Estimates for ideal, clean interfaces

According to estimated r2SCAN+rVV10, the Au(100)/K3As(0001) interface (remark: this method failed a lab check: work of separation) has an ideal work of separation (W_sep) of 1.14 J m-2.
According to estimated r2SCAN+rVV10, the HfN(100)/ScAl3C3(10-10) interface (remark: this method failed a lab check: work of separation) has an ideal work of separation (W_sep) of 1.92 J m-2.
At the estimated r2SCAN+rVV10 level, the Zr3Te(110)/cubic CdS(110) interface (remark: this method failed a lab check: work of separation) shows an ideal work of separation (W_sep) of 2.99 J m-2.
According to estimated r2SCAN+rVV10, the CuInS2(110)/NaCl(110) interface has an ideal work of separation (W_sep) of 0.67 J m-2.
At the estimated r2SCAN+rVV10 level, the SnSe2(0001)/K2PdCl6(111) interface shows an ideal work of separation (W_sep) of 0.22 J m-2.
According to estimated r2SCAN+rVV10, the Cu(100)/TeO3(01-12) interface (remark: this method failed a lab check: work of separation) has an ideal work of separation (W_sep) of 3.35 J m-2.
At the estimated r2SCAN+rVV10 level, the Os(0001)/RbLaO2(0001) interface (remark: this method failed a lab check: work of separation) shows an ideal work of separation (W_sep) of 0.57 J m-2.
At the estimated r2SCAN+rVV10 level, the SrBiO3(10-1)/B6As(10-11) interface shows an ideal work of separation (W_sep) of 3.7 J m-2.